# Output of a DFT surrogate for known or invented materials (not first-principles results)

[ML-DFT (r2SCAN)] tetragonal Ta2Cu (#139), (213) surface: work function φ = 4.10 eV
[ML-r2SCAN+rVV10] bilayer FeC2N2S2 (remark: this method failed a lab check): work of separation = 0.217 J/m²
[ML-HSE06 on a learned potential's paths] monoclinic Na2HfSeS2 (#12), diffusion of interstitial Se, ion charge: 1, path: the easiest: Em = 0.45 eV
[ML-PBEsol+U] NiPa2O6 (Pbcn): static relative permittivity = 22.5
[ML-DFT (r2SCAN)] tetragonal Tl2NBr3 (#122): compression modulus = 13.4 GPa
[ML-r2SCAN+U] triclinic CsMnPO4 (#2), (011) surface, from the bulk band edges: IP = 4.54 eV
[ML-r2SCAN+rVV10] orthorhombic Zn2GaPN4 (#20): shear modulus = 110 GPa
[ML-r2SCAN and r2SCAN+rVV10] monoclinic Sb2O5 (#12): optical permittivity ε_opt = 4.00
[ML-r2SCAN+rVV10] I41md NbP(001) on Fm-3m HgF2(111) (remark: this method failed a lab check): work of separation = 4.14 J/m²
[an ML model of the study of a defect (r2SCAN, against HSE06's band edges)] rhombohedral Ba3P2Te6 (#167), H interstitial defect (H(i)) (remark: further charges may be stable): energy of formation of the defect with the Fermi energy at the gap centre, in the growth limit that favours it = 1.42 eV
[ML-r2SCAN with HSE06's shift] amorphous S89Hf6Si5 oxide (remark: a learned potential made the glass; this method failed a lab check): estimated Tauc band gap = 6.14 eV
[ML-DFT (r2SCAN)] amorphous Fe71B16Hf13 (remark: a learned potential made the glass): density = 8.96 g cm⁻³
[ML-DFT (r2SCAN)] GaTaIn2 (P4/mmm), (111) surface: meta-GGA (r2SCAN) adsorption energy for *F = -1.32 eV
[ML-r2SCAN+rVV10] monoclinic Fr2MgI4 (#5): estimated energy band gap = 3.96 eV
[ML-DFT (r2SCAN)] tetragonal Ta4Mn3Te (#123): estimated energy band gap = 0.00 eV
[ML-r2SCAN on a learned potential's paths] tetragonal LaCu2Ge2 (#139), diffusion of interstitial Ge, path: the easiest: Em = 0.28 eV
[ML-DFT (r2SCAN)] Mn2CoGaN (P4/mmm): heat of formation = -0.29 eV per atom
[ML-r2SCAN with HSE06 band edges] ScSe–SiGe (110) interface (remark: this method failed a lab check): electron Schottky barrier = 0.84 eV
[ML-r2SCAN+rVV10 with HSE06 band edges] ML WSSe (Se side down)/Cu3Au (111) (remark: this method failed a lab check): electron Schottky barrier = 0.91 eV
[ML-r2SCAN+rVV10 with HSE06 band edges] HfSe3 (P21/m), interstitial H (remark: further charges may be stable): (+1/0) charge transition level above the VBM = 0.61 eV
[an ML model of a dielectric-dependent hybrid+SOC] β-Al1.25In0.5Ga0.25O3/β-Al1.25Ga0.75O3 heterojunction (substrate: β-Al1.25Ga0.75O3(−201)) (remark: this method failed a lab check): conduction band offset of β-Al1.25Ga0.75O3 with respect to β-Al1.25In0.5Ga0.25O3 = 0.61 eV
[ML-DFT (r2SCAN)] orthorhombic ZrVMo (#74), (301) surface: work function φ = 3.61 eV
[ML-r2SCAN+rVV10] orthorhombic TaCrSi2OsRu (#65): estimated energy band gap = 0.00 eV
[ML-r2SCAN+rVV10] trigonal Na2PaBr6 (#163): heat of formation = -1.75 eV per atom
[ML-DFT (r2SCAN)] amorphous Si0.54Ta0.42Y0.04O1.999N0.128 (remark: a learned potential made the glass): estimated band gap including tail states = 3.35 eV
[ML-r2SCAN+rVV10 with HSE06 band edges] cubic KZnF3 (110) on cubic AlAs (110): valence band offset of KZnF3 with respect to AlAs = -4.34 eV
[ML-DFT (r2SCAN)] Be2Zn2CuNi (Cmmm): shear modulus = 70 GPa
[ML-r2SCAN+rVV10] orthorhombic Ga3AlCl6 (#36), (311) surface, from the bulk band edges: IP = 6.39 eV
[ML-r2SCAN+rVV10] hexagonal Hg(OH)F (#186): effective mass of holes = 2.30 m_e
[ML-r2SCAN+rVV10] amorphous 55ZnO-26GeO2-19WO3 (mol%) (remark: a learned potential made the glass): density = 5.54 g cm⁻³
[ML-r2SCAN+rVV10 with HSE06 band edges] monolayer SnSe2 on Ag(110) (remark: this method failed a lab check): electron Schottky barrier = 0.02 eV
[ML-DFT (r2SCAN)] orthorhombic Sr2Ga3In (#69): shear modulus = 34.1 GPa